Estimated by a model fitted to DFT

diamond cubic Si (Fd-3m), single Ge atom replacing Si next to O substituting for Si by ML-HSE06 (remark: shallow levels aren't counted) → thermodynamic charge transition level (+1/0) from the valence band 0.49 eV
monoclinic HfO2 (P21/c), Br on the O site next to a F interstitial by ML-HSE06 (remark: shallow levels aren't counted) → location of ε(+2/0) above the valence band edge 1.42 eV
orthorhombic Si2N2O, Mg replacing a Si atom next to an extra, interstitial Cl atom by estimated HSE06 (remark: shallow levels aren't counted) → +1/0 charge-state transition energy above the VBM 0.79 eV
rutile SnO2, nearest-neighbor pair of a K interstitial and Ca replacing a Sn atom by ML-estimated HSE06 (remark: shallow levels aren't counted) → transition level above valence band (+1/0) 0.62 eV
rock-salt MgO, Nb at a site normally held by Mg directly beside Cu at an interstitial site by ML-predicted HSE06 (remark: shallow levels aren't counted) → transition level above valence band (+4/+3) 2.11 eV
monoclinic ZrO2 (P21/c), Mg atom occupying a Zr site next to a Co atom at an interstitial site by surrogate HSE06 (remark: shallow levels aren't counted) → thermodynamic charge transition level (-1/-2) from the valence band 4.35 eV
4H-SiC, H_C substitutional defect paired with substitutional Be on the Si site at nearest-neighbour distance by surrogate HSE06 (remark: shallow levels aren't counted) → location of ε(-1/-2) above the valence band edge 2.15 eV
HfSiO4 (I41/amd), Be on Si's site next to Ti on Hf's site by estimated HSE06 (remark: shallow levels aren't counted) → location of ε(-2/-3) above the valence band edge 4.8 eV
hexagonal GaN, Hf_Ga-C_i complex by estimated HSE06 (remark: shallow levels aren't counted) → ε(0/-1) referenced to the valence band edge 3.19 eV
zinc-blende GaAs, Si_Ga-Li_i pair by ML-HSE06 (remark: shallow levels aren't counted) → +2/0 ionization level above the VBM 1.22 eV
wurtzite ZnO, Nb_Zn-F_i complex by surrogate HSE06 (remark: shallow levels aren't counted) → +1/0 charge-state transition energy above the VBM 2.42 eV
zinc-blende SiGe, Au_Ge-Ni_i complex, an ordered alloy by estimated HSE06 (remark: shallow levels aren't counted) → 0/-1 level, VBM-referenced 0.39 eV